These calculated values have been blurred a little, so none is exact

approximate HSE06 run on silicon, C interstitial finished: 0/-1 ionization level above the VBM = 1.27 eV
approximate HSE06 run on rhombohedral LaAlO3, complex of magnesium replacing an aluminum atom and a vacancy on the aluminum site (remark: the host may rearrange around Mg_Al–v_Al(+2); the host may rearrange around Mg_Al–v_Al(0)) finished: transition level above valence band (+2/0) = 0.64 eV
approximate HSE06 run on α-quartz SiO2, Ga_Si-S_O complex finished: transition level above valence band (+2/+1) = 1.41 eV
approximate HSE06 run on HfZrO4 in Pc, Sc_Hf-W_Hf pair, an ordered alloy finished: -1/-2 level, VBM-referenced = 4.68 eV
approximate HSE06 run on w-AlN, B at a site normally held by Al directly beside the B-on-Al substitution finished: transition level above valence band (+1/0) = 1.48 eV
approximate HSE06 run on zinc-blende GaP, cadmium substituting for gallium paired with a vacant phosphorus site finished: (+2/0) level measured from the valence band maximum = -0.13 eV
approximate HSE06 run on monoclinic HfO2 in P21/c, substitutional Sr on the Hf sublattice paired with substitutional Y on the Hf sublattice (remark: the host may rearrange around Sr_Hf–Y_Hf(-1)) finished: transition level for -1/-3 relative to the VBM = 1.64 eV
approximate HSE06 run on hexagonal GaN, F_i defect paired with O on the N sublattice at nearest-neighbour distance (remark: O_N–F_i(+2) can rearrange into a lower defect) finished: thermodynamic +2/0 level above the valence band = 0.84 eV
approximate HSE06 run on h-BN in P63/mmc, substitutional O on the N sublattice finished: ε(0/-1) − E_V = 5.38 eV
approximate HSE06 run on bulk 2H-WS2, O replacing a S atom paired with the W vacancy finished: transition level above valence band (-1/-2) = 0.44 eV
approximate HSE06 run on InGaZnO4 in P2/m, O_i-O_i pair, an ordered alloy finished: transition level above valence band (0/-2) = 2.32 eV
approximate HSE06 run on monoclinic ZrO2, Al on the Zr site next to Si substituting for Zr finished: ε(0/-1) above the valence band maximum = 1.28 eV
approximate HSE06 run on 4H-SiC, P on Si's site next to Ti on Si's site finished: ε(+1/0) above the valence band maximum = 2.3 eV
approximate HSE06 run on alpha-Al2O3 in R-3c, nearest-neighbour pair of Ti occupying one Al site and the C_Al substitutional defect (remark: C_Al–Ti_Al(0) has rearranged away from the named sites) finished: ε(+2/0) above the valence band maximum = 4.08 eV
approximate HSE06 run on ZB GaAs, Zn_Ga-V_As complex finished: energy of the +2/0 transition above the valence band top = -0.06 eV
approximate HSE06 run on germanium, nearest-neighbour pair of N on the Ge sublattice and B on the Ge sublattice finished: (-3/-4) level measured from the valence band maximum = 0.62 eV
approximate HSE06 run on rock-salt MgO, vacancy left by a missing Mg atom and a single Na atom replacing Mg side by side finished: transition level for +1/0 relative to the VBM = 0.07 eV
approximate HSE06 run on B4 ZnO, vacant Zn site paired with a vacancy on the Zn site (remark: the host may rearrange around v_Zn–v_Zn(0); the host may rearrange around v_Zn–v_Zn(-1)) finished: ε(0/-1) − E_V = 1.1 eV
approximate HSE06 run on β-Ga2O3, single Li atom replacing Ga as a nearest neighbour of one Be atom in place of a host Ga atom (remark: the host may rearrange around Be_Ga–Li_Ga(+2); the host may rearrange around Be_Ga–Li_Ga(+1)) finished: +2/+1 level, VBM-referenced = 0.31 eV
approximate HSE06 run on beta-Si3N4 in P63/m, nearest-neighbor pair of an O interstitial and a Si vacancy (remark: v_Si–O_i(-2) can rearrange into a lower defect; v_Si–O_i can rearrange into a lower defect) finished: (-2/-3) level measured from the valence band maximum = 3.21 eV
approximate HSE06 run on rutile SnO2, Zn on the Sn site next to Zn in place of one Sn atom (remark: the host may rearrange around Zn_Sn–Zn_Sn(-2)) finished: transition level above valence band (-2/-3) = 2.08 eV
approximate HSE06 run on bulk 2H-WSe2, complex of a vacancy on the W sublattice and a vacancy on the W sublattice at nearest-neighbour separation (remark: v_W–v_W(-3) may not be converged) finished: ε(-2/-3) above the valence band maximum = 1.38 eV
approximate HSE06 run on 2H-MoS2 in P63/mmc, phosphorus in place of one sulfur atom next to titanium replacing a molybdenum atom (remark: at or just beyond a band edge in HSE06) finished: 0/-1 level, VBM-referenced = -0.14 eV
approximate HSE06 run on zircon (ZrSiO4), 1NN complex of a single O vacancy with the Zr vacancy (remark: v_O–v_Zr(-4) may not be converged) finished: -2/-4 charge-state transition energy above the VBM = 4.69 eV